Surrogate-model predictions

cubic ScB12 (111)/orthorhombic FeB (001) interface; ML-estimated r2SCAN+rVV10; interface separation energy: 4.97 J/m^2
rock-salt HgPo (110)/tetragonal LaCuOSe (100) interface; ML-estimated r2SCAN+rVV10 (remark: this method failed a lab check: work of separation); interface separation energy: 0.86 J/m^2
orthorhombic RuSb2 (101)/P-AuBr (001) interface; ML-estimated r2SCAN+rVV10; interface separation energy: 0.37 J/m^2
Ce(001) on ZrO2(210) (polar orthorhombic hafnia structure); ML-estimated r2SCAN+rVV10 (remark: this method failed a lab check: a work of adhesion's change between two substrates); work of interfacial separation per unit area: 1.95 J/m^2